Machine-learning estimates, not calculations

quartz-type GeO2, Cu_Ge-C_i complex | estimated HSE06 | fixed-charge binding energy for Cu_Ge(-2) + C_i(0) → Cu_Ge–C_i(-2): 3.59 eV
wurtzite AlN, Ba_Al substitutional defect as a nearest neighbour of a single Na interstitial | ML-estimated HSE06 | charge-neutral pair binding energy: 4.98 eV
ferroelectric orthorhombic HfO2, Y at a Hf site next to a Fe_i interstitial | ML-HSE06 | binding energy for Y_Hf(-1) + Fe_i(+4) → Y_Hf–Fe_i(+3): 0.93 eV
monoclinic ZrO2, nearest-neighbour pair of W occupying one Zr site and a single Ba atom replacing Zr | ML-HSE06 | pair binding energy (Ba_Zr(-2) + W_Zr(0) → Ba_Zr–W_Zr(-2)): 0.2 eV
rhombohedral LaAlO3, Ca on the La sublattice with substitutional C on the Al site as its nearest neighbour | estimated HSE06 | binding energy (positive if they attract) (between neutral defects): 5 eV
orthorhombic Si2N2O, complex of C in place of one N atom and In at a Si site | ML-estimated HSE06 | binding energy (positive if they attract) (between neutral defects): 0.67 eV
c-In2O3, interstitial O and F at a site normally held by O side by side | estimated HSE06 | equilibrium binding energy at the conduction band's bottom: 1.88 eV
HfZrO4 [Pc], Li_Zr-V_Zr complex, an ordered alloy | ML-estimated HSE06 | binding energy (positive if they attract) (Li_Zr(-1) + v_Zr(0) → Li_Zr–v_Zr(-1)): 1.5 eV
4H-SiC [P63mc], one O atom in an interstitial position immediately neighbouring the Sn_Si substitutional defect | ML-predicted HSE06 | binding energy (positive if they attract) (Sn_Si(0) + O_i(0) → Sn_Si–O_i(0)): -0.11 eV
rutile TiO2 [P42/mnm], complex of a N_O substitution and a Li_i interstitial | ML-HSE06 | binding energy (positive if they attract) (N_O(+6) + Li_i(+1) → N_O–Li_i(+7)): 0.03 eV
α-GaN, In on Ga's site next to W on Ga's site | surrogate HSE06 | binding energy (positive if they attract) (between neutral defects): 0.05 eV
In0.5Ga0.5As, with In and Ga in alternate (001) planes (the real alloy is mostly random), nearest-neighbour pair of Sc at a site normally held by Ga and a vacancy left by a missing Ga atom | surrogate HSE06 | energy gain upon Sc_Ga(0) + v_Ga(-2) → Sc_Ga–v_Ga(-2): 0.14 eV
α-quartz SiO2 [P3221], nearest-neighbour pair of one C atom in place of a host Si atom and one Fe atom in place of a host Si atom | estimated HSE06 | binding energy (attraction positive) for C_Si(0) + Fe_Si(+1) → C_Si–Fe_Si(+1): 0.75 eV
β-Ga2O3, nearest-neighbour configuration of Ti substituting for Ga and an interstitial Ga atom | estimated HSE06 | E_B (neutral): 0.29 eV
BN [F-43m], Ba on B's site next to Zr on B's site | ML-HSE06 | binding energy (positive if they attract) (Ba_B(-1) + Zr_B(0) → Ba_B–Zr_B(-1)): 0.83 eV
zinc-blende GaAs, Si substituting for As next to Zr substituting for Ga | estimated HSE06 | binding energy for all-neutral constituents: 1.75 eV
zinc-blende InP [F-43m], C replacing a P atom next to an In_i interstitial | ML-estimated HSE06 | complex binding energy with E_F at mid-gap: 1.2 eV
MgO [Fm-3m], nearest-neighbor pair of a Sn_Mg substitution and substitutional Sn on the Mg sublattice | ML-estimated HSE06 | stabilization energy of the pair in Sn_Mg(0) + Sn_Mg(0) → Sn_Mg–Sn_Mg(0): 0.38 eV
diamond, Mg on C's site next to interstitial K | estimated HSE06 | neutral complex dissociation energy: 5.95 eV
zinc-blende AlAs [F-43m], 1NN complex of a single Cl interstitial with Cu at an interstitial site | ML-estimated HSE06 | Fermi-level-dependent binding energy at mid-gap: 0.41 eV
zinc-blende SiGe, carbon atom occupying a silicon site beside bismuth at a silicon site, an ordered alloy | ML-predicted HSE06 | binding energy with pair and constituents neutral: 0.25 eV
β-Si3N4, gallium in place of one nitrogen atom next to an O_i interstitial | ML-predicted HSE06 | energy lowering upon pairing, Ga_N(+2) + O_i(0) → Ga_N–O_i(+2): 3 eV
α-Al2O3 [R-3c], nearest-neighbour pair of Ba on the Al sublattice and one Zn atom in place of a host Al atom | ML-HSE06 | binding energy (positive if they attract) (Fermi level at the valence band's top): 0.44 eV
hexagonal La2O3, N_O substitutional defect adjacent to substitutional Mo on the La site | ML-estimated HSE06 | energy gain upon Mo_La(+3) + N_O(+3) → Mo_La–N_O(+6): -0.13 eV